Machine-learning estimates, not calculations

According to ML-estimated r²SCAN+rVV10, Pm-3m ZrRh3(100) on P42/m PdS(001) (remark: this method failed a lab check: work of separation) has a work of separation W$_{sep}$ of 3.25 J m-2.
At the ML-estimated r²SCAN+rVV10 level, P-3m1 SnSe2(0001) on Fm-3m MgSe(100) shows a work of separation W$_{sep}$ of 0.26 J m-2.
At the ML-estimated r²SCAN+rVV10 level, trirutile MgSb$_{2}$O$_{6}$(001) covered by tetragonal Mn$_{2}$Au(001) (remark: this method failed a lab check: work of separation) shows a work of separation W$_{sep}$ of 4.03 J m-2.
At the ML-estimated r²SCAN+rVV10 level, cubic TiRu(110) covered by rhombohedral Bi(0001) shows a work of separation W$_{sep}$ of 1.84 J m-2.
According to ML-estimated r²SCAN+rVV10, cubic TiIr$_{3}$(110) covered by antifluorite Ir$_{2}$P(111) has a work of separation W$_{sep}$ of 4.12 J m-2.
At the ML-estimated r²SCAN+rVV10 level, Al(001) on ZrC(001) (rock salt structure) (remark: this method has passed no lab check, and failed one on pairs that react) shows a work of separation W$_{sep}$ of 2.21 J m-2.
According to ML-estimated r²SCAN+rVV10, tetragonal Bi$_{2}$O$_{2}$Te(101) covered by trigonal Sc$_{2}$C(0001) (remark: this method failed a lab check: work of separation) has a work of separation W$_{sep}$ of 3.61 J m-2.
At the ML-estimated r²SCAN+rVV10 level, hexagonal Tc(0001) covered by cubic Mo$_{3}$Si(110) shows a work of separation W$_{sep}$ of 5.08 J m-2.